Estimates for ideal, clean interfaces

Crystal & Functional & Remark & Work of separation [J/m²] \\
\hline
film of Zr$_2$InN (10-10) on NbP (103) & ML-r2SCAN+rVV10 & - & 2.4 \\
Pm-3m Ba3SnO(100) on Pnma ZrGe(110) & ML-r2SCAN+rVV10 & - & 1.63 \\
film of As$_2$S$_3$ (010) on InP (110) & ML-r2SCAN+rVV10 & - & 0.38 \\
Pt3Sn(111) on BN(0001) (layered boron nitride structure) & ML-r2SCAN+rVV10 & this method failed its lab check & 0.44 \\
film of AlTi$_4$N$_3$ (0001) on TeO$_3$ (01-12) & ML-r2SCAN+rVV10 & this method failed a lab check: work of separation & 10.31 \\
film of Sc$_2$C (01-11) on Tb (0001) & ML-r2SCAN+rVV10 & - & 2.21 \\
film of Mo$_2$C (010) on MgB$_2$ (0001) & ML-r2SCAN+rVV10 & - & 5.29 \\
film of TlBiS$_2$ (01-12) on GaAs (100) & ML-r2SCAN+rVV10 & - & 0.84 \\
Pbca HfO2(010) on Pmc21 AlInN2(010) [wurtzite (10-10)] & ML-r2SCAN+rVV10 & - & 1.9 \\
Fm-3m Al(111) on Cmc21 K2Se3(010) & ML-r2SCAN+rVV10 & this method failed a lab check: work of separation & 1.42 \\
Pnma Cr3C(010) on P-3m1 CaI2(0001) & ML-r2SCAN+rVV10 & this method failed a lab check: work of separation & 0.38 \\
film of LiPd (10-10) on HfTe$_2$ (0001) & ML-r2SCAN+rVV10 & - & 1.37 \\
film of V (110) on Ni$_3$S$_2$ (10-11) & ML-r2SCAN+rVV10 & - & 4.04 \\
film of LuMg (100) on LuRh$_2$ (100) & ML-r2SCAN+rVV10 & - & 4.34 \\
film of In (110) on LuVO$_4$ (110) & ML-r2SCAN+rVV10 & this method failed a lab check: work of separation & 0.43 \\
film of LaTe (100) on Ca$_3$SiO (001) & ML-r2SCAN+rVV10 & this method failed a lab check: work of separation & 0.63 \\
film of LaBi (100) on Ti$_3$InN (100) & ML-r2SCAN+rVV10 & - & 1.39 \\
film of hexagonal MoS$_2$ (0001) on Bi$_2$O$_2$Se (101) & ML-r2SCAN+rVV10 & - & 0.35 \\
film of LaP (100) on TiPtSn (100) & ML-r2SCAN+rVV10 & - & 2.13 \\
film of ZnGeN$_2$ (010) on orthorhombic CaSnO$_3$ (100) & ML-r2SCAN+rVV10 & - & 1.98 \\
film of Pd$_3$Te$_2$ (021) on Gd$_3$BiO$_3$ (20-1) & ML-r2SCAN+rVV10 & this method failed a lab check: work of separation & 2.49 \\
film of Pt (100) on Ir$_3$Si (001) & ML-r2SCAN+rVV10 & - & 4.86 \\
film of GaF$_3$ (01-12) on RbI (110) & ML-r2SCAN+rVV10 & - & 0.45 \\
Fd-3m Bi2Ru2O7(100) on Fm-3m MnS(100) & ML-r2SCAN+rVV10 & this method failed a lab check: work of separation & 1.2 \\
film of Sn (100) on Cs$_2$TeBr$_6$ (111) & ML-r2SCAN+rVV10 & this method failed a lab check: work of separation & 0.29 \\
film of TiAl (001) on Ca$_4$Al$_6$O$_{13}$ (100) & ML-r2SCAN+rVV10 & this method failed a lab check: work of separation & 2.01 \\
film of Mo$_3$Al$_2$C (100) on PdCoO$_2$ (01-15) & ML-r2SCAN+rVV10 & - & 4.03 \\
film of Ni$_3$C (01-12) on PbBr$_2$ (100) & ML-r2SCAN+rVV10 & this method failed a lab check: work of separation & 1.11 \\
film of LaN (100) on hexagonal BN (0001) & ML-r2SCAN+rVV10 & - & 0.42 \\
film of LaOBr (001) on TlSe (211) & ML-r2SCAN+rVV10 & - & 0.21 \\
TiN (001) deposited on baddeleyite-type ZrO$_2$ (001) & ML-r2SCAN+rVV10 & this method failed a lab check: a work of adhesion's change between two substrates & 1.09 \\
film of Bi (01-12) on NiF$_2$ (100) & ML-r2SCAN+rVV10 & this method failed a lab check: work of separation & 0.35 \\